Machine-learning estimates, not calculations

surrogate hybrid DFT (HSE06) predicts that a Ni_Hf-N_i pair in ferroelectric orthorhombic HfO2 has a binding energy for neutral defects (positive = bound) of 3.24 eV.